# Approximate values from a learned model for materials that may not exist (not simulated directly)

compound  space group  case  functional  remark  result
Ca2TeAu4Zn3  P-4m2  -  ML-r2SCAN meta-GGA  -  plasma frequency 4.27 eV
LuBiAsSb  P21/m  (001) surface  ML-r2SCAN meta-GGA  -  surface energy γ 0.32 J/m2
Au3Cu on AlGaSb2(001)  -  -  ML-r2SCAN with HSE06 band edges  this method failed a lab check  electron injection barrier 0.53 eV
Hf  P63/mmc  Fe as a dilute alloying solute  ML-r2SCAN meta-GGA  -  enthalpy of dissolution of the solute from its elemental form 1.12 eV
Mg2PN3  Cmc21  at 300 K  ML-r2SCAN meta-GGA  -  isotopically pure lattice thermal conductivity 29.0 W/(m K)
BaNiMn3O8  R-3m  -  ML-HSE06 hybrid DFT  -  high-frequency relative permittivity 4.81
Ca5SnTe6  C2/m  Ca vacancy, in the growth that favours it most  ML-r2SCAN+rVV10 with HSE06 band edges  further charges may be stable  defect formation energy E^f for a mid-gap Fermi level 0.00 eV
a-Si0.19Sb0.18Te0.42Se0.21  -  -  ML-r2SCAN with HSE06's shift  a learned potential made the glass; this method failed a lab check  predicted Tauc band gap 1.21 eV